ML estimates for real and hypothetical materials (not first-principles results)

According to ML-r2SCAN with HSE06 band edges, ScSb on InAlAs2(001) (remark: this method failed a lab check) has an electron Schottky barrier of 0.5 eV.
At the ML-r2SCAN level, CdCuGe2PdPt7 (P-1) shows a shear modulus of elasticity of 54 GPa.
At the ML-r2SCAN level, TlTaO4 (P2/c) shows a total (electronic + ionic) dielectric constant of 22.
According to ML-r2SCAN, Sc6GeAs3P2 (Ima2) has a ΔE_f of -1.5 eV atom⁻¹.
According to ML-HSE06+SOC, Ge0.1875Si0.8125/InP, strained to Si0.75Ge0.25 (001) (remark: this method failed a lab check) has an electron barrier from the first layer into the second layer of 0.1 eV.
According to ML-r2SCAN, Li2MnCl4 (Pbam) has a shear modulus of elasticity of 16 GPa.
At the ML-r2SCAN+rVV10 with HSE06 band edges level, Cu3Au(111) on top of LiCl(110) (rock salt type) shows an electron Schottky barrier of 4.1 eV.
At the ML-r2SCAN level, Ti2Cr2AlC3 (P6_3/mmc) (remark: without LO-TO splitting) shows a maximum zone-center phonon frequency (no LO-TO splitting) of 742 cm⁻¹.
According to ML-HSE06+SOC, Ga0.75In0.25As/Al0.4375In0.5625As, strained to InP (001) (remark: this method failed a lab check) has an electron barrier from the first layer into the second layer of 0.4 eV.
At the ML-r2SCAN level, an IrTe2 contact on β-Ga2O3(-201) shows an interface energy of 1.3 J/m2.
According to an ML model of a learned potential, amorphous As26Se57S17 has a density (d) of 3.9 g/cm3.
At the ML-r2SCAN with HSE06 band edges level, a missing Ag atom in LiLa2AgSe4 (C2/m) (remark: further charges may be stable) shows an acceptor ionization energy (0/-1) of 0.1 eV.
According to ML-r2SCAN, Be2Si9Se20 (I-42m) (temperature: 300) has an isotopically pure average lattice thermal conductivity at 300 K (r2SCAN, BTE) of 1.2 W m⁻¹ K⁻¹.
According to ML-r2SCAN, quasi-harmonic to first order, LaZr4C2N3 (R-3m) has a r²SCAN orientation-averaged coefficient of linear thermal expansion at 300 K of 7 ppm/K.
According to ML-r2SCAN+rVV10, the AlGeTe bilayer (remark: this method failed a lab check) has a work of separation of 0.24 J/m2.
At the ML-r2SCAN+rVV10 with HSE06 band edges level, Ni(111) on SrMoO4(112) (scheelite structure) shows an electron Schottky barrier of 1.1 eV.
At the ML-r2SCAN+rVV10 level, the MnSe bilayer (remark: this method failed a lab check) shows a work of separation of 0.35 J/m2.
At the ML-HSE06 level, amorphous Si0.54Ta0.32Al0.14O1.225N0.577 (remark: a learned potential made the glass) shows a predicted band gap including tail states of 3.5 eV.
At the ML-HSE06 level, Rb2AsF4 (I4/mmm) shows a predicted electronic band gap of 0.4 eV.
At the ML-r2SCAN level, Sc11Zn4NiPdAu (P4/mmm) shows a plasma frequency of 2.5 eV.
At the ML-r2SCAN+D3 level, amorphous Ga66S34 (remark: a learned potential made the glass) shows a predicted band gap (tail states excluded) of 1.8 eV.
At the ML-r2SCAN level, a RhO2 contact on InAlP2(001) shows an interface energy of -4.9 J/m2.
According to ML-r2SCAN with HSE06's shift, amorphous 25.6Y2O3·24.8Al2O3·49.6SiO2 (remark: a learned potential made the glass; this method failed a lab check) has a predicted Tauc gap energy E_T of 6.2 eV.
According to ML-r2SCAN+rVV10, amorphous Al0.51Ba0.22B0.14La0.13O0.977N0.275 (remark: a learned potential made the glass) has a Young's modulus of 77 GPa.
At the ML-r2SCAN+U level, Rb2CuF6 (Fm-3m) shows a predicted electronic band gap of 0.5 eV.
According to ML-r2SCAN, a neutral missing N atom in Ac4VN5 (I4) (N-rich) has a formation energy E_f of 2.8 eV.
At the ML-r2SCAN level, Cu in dilute solid solution in calcium metal (Im-3m) shows a ΔH_sol (elemental solute reference) of 0.7 eV.
At the ML-r2SCAN level, Pu4Th2Zn2SnO15 (P-1) shows a bulk modulus B_0 of 151 GPa.
At the ML-r2SCAN level, a neutral missing Sm atom in Sm2Ir2Ti (C2/c) (Sm-rich) shows a formation energy E_f of 2.9 eV.
According to ML-r2SCAN, Cs2ZrTaNbO8 (P-3) has a hole effective mass of 6 mₑ.
According to ML-r2SCAN+rVV10, amorphous 73Nb2O5·27La2O3 (remark: a learned potential made the glass) has a mass per unit volume of 5.0 g/cm3.
According to ML-r2SCAN+rVV10, the (0001) surface of Ti3FeZn2 (P-3m1) has a surface energy of 2.2 J/m2.